# A fitted model's guesses for real and hypothetical materials

compound & space group & method & bulk modulus [GPa] \\
\hline
Ba3RaNb2O9 & No. 176 & ML-r2SCAN meta-GGA & 77 \\
Zr8Ta5Zn15Co5N12 & No. 115 & ML-r2SCAN meta-GGA & 183 \\
Zn3AsICl2 & No. 6 & ML-r2SCAN+rVV10 & 26.4 \\
Sr3CaBi2O9 & No. 164 & ML-r2SCAN meta-GGA & 115 \\
Lu9Zr4Sc6Al9Zn6 & Cm & ML-r2SCAN meta-GGA & 79 \\
N6H4SeBr2 & No. 5 & ML-r2SCAN+rVV10 & 17.4 \\
Ca21In2Ga15N31 & No. 215 & ML-r2SCAN meta-GGA & 114 \\
Sr2NbN3 & No. 36 & ML-r2SCAN meta-GGA & 82 \\
Na6DySb & I4/mmm & ML-r2SCAN meta-GGA & 13.0 \\
Mg6Ag5Bi & No. 71 & ML-r2SCAN meta-GGA & 61 \\
LiNi9O10 & P-1 & ML-r2SCAN meta-GGA & 196 \\
SrTc6NiP10 & No. 6 & ML-r2SCAN meta-GGA & 150 \\